Properties predicted by machine learning (not first-principles results).

1. amorphous Sb38Se57Te5: ML-r2SCAN with HSE06's shift (remark: a learned potential made the glass; this method failed a lab check) estimated Tauc gap 1.28 eV
2. Pb2GeS4 (P21/c): an ML model of an optimally tuned hybrid with spin-orbit coupling estimated band gap 2.74 eV
3. C14H13NO4 (Pc): ML-r²SCAN electronic permittivity 2.94
4. BaP2O6 (P21/c), (31-2) surface, from the bulk band edges: ML-r²SCAN ionization potential 8.08 eV
5. CdSe (Ama2), (010) surface: ML-r²SCAN ionization potential 6.02 eV
6. HfMnPt6 intermetallic (Fm-3m), (311) surface plane: ML-r²SCAN work function 4.76 eV
7. Lu6GeTe3S7 (I4mm): ML-r2SCAN+rVV10 mean lattice thermal conductivity with one isotope of each element at 300 K by the Boltzmann equation in r2SCAN 1.99 W/(m K)
8. Pt2Ge (I4/mmm), (101) surface: ML-BEEF-vdW, on RPBE's structures adsorption energy of CH3 by BEEF-vdW 0.75 eV
9. Ca4La2ZrMn2ZnO14 (Amm2): ML-r2SCAN+U hole mass 2.12 m_e
10. Ti2Cu3 on AlGaN2(000-1): ML-r²SCAN interface energy -0.37 J/m²
11. NiB on AlAs(001): ML-r²SCAN interface energy 1.02 J/m²
12. GaAs1−xPx (x = 0.5625)/aluminum arsenide interface, pseudomorphic on GaAs(110): ML-HSE06 + spin-orbit coupling (remark: this method failed a lab check) electron barrier from the first layer into the second -0.10 eV
13. Na4Pt3O8 (R-3m), (20-25) surface: ML-r²SCAN ionization potential 3.95 eV
14. Mn3Rh2Pd3 (Pmmm): ML-HSE estimated band gap 0.00 eV
15. Mg2AlIn3Ga9Bi6 (Cmcm): ML-r²SCAN estimated band gap 0.00 eV
16. BAsO4 (I-4), lanthanum substituting for arsenic: ML-HSE (remark: further charges may be stable) transition level above valence band (+1/0) 1.94 eV
17. K2GdNpS4 (P31m): ML-r2SCAN+rVV10 electron effective mass 0.74 m_e
18. aluminum silicide Al3Si2 (R-3c), (10-14) surface plane: ML-r²SCAN work function 4.34 eV
19. zinc chromium sulfide ZnCr5S8 (I-4m2), neutral sulfur vacancy defect, S-rich: ML-r²SCAN formation energy 2.99 eV
20. thallium strontium oxide TlSrO3 (P-1): ML-r²SCAN electron effective mass 0.56 m_e
21. CsLi3In3BiO8 (R-3m): ML-HSE estimated band gap 3.16 eV
22. titanium aluminide (101)–gallium oxide (010) (β-gallia structure) interface: ML-r2SCAN+rVV10 (remark: this method failed a lab check) work of separation 3.01 J/m²
23. Fm-3m Pb(100) on C2/c BiVO4(010): ML-r2SCAN+rVV10 with HSE06 band edges (remark: this method failed a lab check) electron barrier 0.20 eV
24. monoclinic Ta2Te3(20-1)/hexagonal niobium gallium carbide (0001): ML-r2SCAN+rVV10 (remark: this method failed a lab check) work of separation 1.94 J/m²
25. RbZnF3 (P63/mmc): ML-r²SCAN electron effective mass 0.49 m_e
26. Si21.9Al9K6.4Ba5.6O39.4N17.7 glass: ML-r²SCAN (remark: a learned potential made the glass) static dielectric constant 8.4
27. Sr5Cu2Ni8 intermetallic (Cm): ML-r²SCAN formation energy 0.01 eV/atom
28. HfZrAgAu (P4mm): ML-r²SCAN plasma frequency 4.06 eV
29. Y-Ge-P-Si-O glass (cation ratio Y:Ge:P:Si = 73:10:11:6): ML-r2SCAN+rVV10 (remark: a learned potential made the glass) density 4.75 g/cm³
30. TbNiIr (Imma), (001) surface: ML-r²SCAN adsorption energy of O by r2SCAN -1.82 eV
31. Sr2AgAu intermetallic (P-3m1), (10-10) surface plane: ML-RPBE adsorption energy of H by RPBE -0.25 eV
32. Zr-Al-Y-O glass (cation ratio Zr:Al:Y = 67:24:9): ML-r2SCAN+rVV10 (remark: a learned potential made the glass) Young's modulus 140 GPa